Properties predicted by machine learning for known or invented materials.

Formula, Space group, Case, Method, Remark, Result
"As–Sb–Te–Se glass (10 at.% As, 32 at.% Sb, 26 at.% Te and 32 at.% Se)", -, -, ML-r2SCAN+rVV10, a learned potential made the glass, mass density (ρ) 5.43 g/cm3
N3 W1 Y1, C2/c, "(001) face, from the bulk band edges", ML-DFT-HSE06, -, valence band maximum below the vacuum level 6.75 eV